# A fitted model's guesses for possibly hypothetical materials (not simulated directly)

Bi4FeAl3O12 [No. 99] was studied in ML-HSE06 hybrid DFT, where its predicted bandgap equals 3.0 eV.